# Values estimated by a neural network for materials that may not exist (not simulated directly)

crystal, space group, functional, resistivity times mean free path along worst axis [×10⁻¹⁶ Ω m²]
AlCu₂Zn, F222, ML-DFT (r2SCAN), 13
Al₁₂Ca₂Ir₄ScTi₃, P6̄m2, ML-DFT (r2SCAN), 57
C₃Te₂Y₆, R3̄m, ML-DFT (r2SCAN), 140
Sr12Y8Mg11Zn5Ir4, P4mm, ML-DFT (r2SCAN), 59